crystal & symmetry & method & remark & result \\
\hline
Sr₂SmReO₆(111) & #225 & ML-r²SCAN & - & surface energy 1.26 J m-2 \\
film of Cd(0001) on W-ended WC(0001) (tungsten carbide type) & - & ML-r2SCAN+rVV10 & this method failed a lab check & interfacial work of separation 2.54 J m-2 \\
CuZn(110) on MgAl2O4(001) (spinel structure) & - & ML-r2SCAN+rVV10 with HSE06 band edges & - & Ec − EF at the interface 3.49 eV \\
In₀.₁₂₅Al₀.₈₁₂₅Ga₀.₀₆₂₅N–Al₀.₆₈₇₅Ga₀.₃₁₂₅N heterointerface, strained to Al₀.₁₈₇₅Ga₀.₈₁₂₅N (0001) & - & ML-HSE06+SOC & this method failed a lab check & valence band offset of In₀.₁₂₅Al₀.₈₁₂₅Ga₀.₀₆₂₅N with respect to Al₀.₆₈₇₅Ga₀.₃₁₂₅N -0.01 eV \\
Pm3̄m Ti₃InN(110) on an I4̄2d MgSiAs₂(110) substrate & - & ML-r2SCAN+rVV10 with HSE06 band edges & this method failed a lab check & Ec − EF at the interface 0.74 eV \\
TiN(001) on La2SiO5(100) (X1 oxyorthosilicate structure) & - & ML-r2SCAN+rVV10 with HSE06 band edges & - & Ec − EF at the interface 1.78 eV \\
K₃MnO₃(001) & #14 & ML-r²SCAN & - & adsorption energy of OH calculated with the r²SCAN functional -0.55 eV \\
MnAu & P4/mmm & ML-GGA-PBEsol & - & resistivity ρ at 300 K 10.6 micro-ohm cm \\